Approximate values from a learned model for possibly hypothetical materials

| Crystal | Space group | Case | Functional | Remark | Ionization potential (IP) [eV] |
|---|---|---|---|---|---|
| PrCrWO6 | P-31c | (0001) surface | ML-DFT-r2SCAN | 4f levels left out | 3.45 |
| Mg6Co3Bi3O17 | Pnnm | (100) surface | ML-r2SCAN+rVV10 | - | 5.40 |
| Ga2SiF6 | #225 | (110) surface plane | ML-DFT-r2SCAN | - | 7.43 |
| Zr7Sn16TcO48 | P-31m | (10-12) surface | ML-DFT-r2SCAN | - | 5.98 |
| ordered AlSb0.125As0.875 | #216 | (310) surface plane | ML-r2SCAN+rVV10 | - | 5.32 |
| Nd4CuAl3O12 | #2 | (100) surface plane | ML-DFT-PBEsol | 4f levels left out | 6.17 |
| Cs2BeTe2 | #72 | (010) surface plane | ML-r2SCAN+rVV10 | - | 3.13 |
| CsLiSnAs2 | #12 | (31-1) surface plane | ML-r2SCAN+rVV10 | - | 3.61 |
| NiCu3Hf2O6 | #193 | (11-20) surface plane | ML-DFT-r2SCAN | - | 4.72 |
| P3O6(AsO4) | #14 | (001) surface plane | ML-r2SCAN+rVV10 | - | 9.32 |
| CdBeSbAs | #19 | (001) surface plane | ML-DFT-r2SCAN | - | 4.83 |
| Sr5Nb4O15 | P-3m1 | (10-12) surface | ML-DFT-r2SCAN | - | 5.76 |
| ordered CaTe0.2Se0.8 | #166 | (10-14) surface plane | ML-DFT-r2SCAN | - | 4.45 |
| LaNbO4 | #15 | (010) surface plane | ML-DFT-r2SCAN | - | 7.13 |
| CdRh2S4 | #164 | (01-14) surface plane | ML-r2SCAN+rVV10 | - | 5.26 |
| Sr4SnSe5 | I4 | (130) surface | ML-r2SCAN+rVV10 | - | 4.40 |
| MgRu2O5 | Pmn21 | (100) surface | ML-DFT-r2SCAN | - | 4.88 |
| K3FeGe2O7 | P21 | (10-1) surface | ML-DFT-r2SCAN | - | 4.17 |
| EuAu3O6 | #15 | (001) surface plane | ML-DFT-r2SCAN | - | 6.60 |
| PaIO6 | #148 | (10-17) surface plane | ML-DFT-r2SCAN | - | 7.15 |
| Y7ScIn24O48 | P63/m | (10-10) surface | ML-DFT-r2SCAN | - | 5.89 |
| ScGaHfO5 | Pnma | (201) surface | ML-r2SCAN+rVV10 | - | 6.80 |
| Cs5K2Ti2Te3S5 | P-1 | (010) surface | ML-DFT-r2SCAN | - | 3.35 |
| Ni2AlSnSbO8 | C2 | (100) surface | ML-DFT-r2SCAN | - | 6.10 |
| InZrF5 | #64 | (100) surface plane | ML-DFT-r2SCAN | - | 5.97 |
| Cs4Sb2TeSeO6 | #63 | (100) surface plane | ML-r2SCAN+rVV10 | - | 3.93 |
| Ba2MgHgH6I2 | #2 | (122) surface plane | ML-DFT-r2SCAN | - | 5.59 |
| Tl3MoF6 | #225 | (100) surface plane | ML-r2SCAN+U | - | 4.90 |
| Sr2MgSi2O7 | #113 | (101) surface plane | ML-DFT-r2SCAN | - | 5.59 |
| MgIn2Se4 | #166 | (0001) surface plane | ML-r2SCAN+rVV10 | - | 5.40 |
| NbAl3As2PtO14 | #102 | (110) surface plane | ML-DFT-r2SCAN | - | 7.38 |
| Sc2Sn2O7 | C2/c | (110) surface | ML-DFT-r2SCAN | - | 7.23 |